Surrogate-model predictions for known or invented materials (not calculations):

Cu(111)/1L phosphorene by ML-r²SCAN+rVV10 => unrelaxed work of separation 1.49 J/m²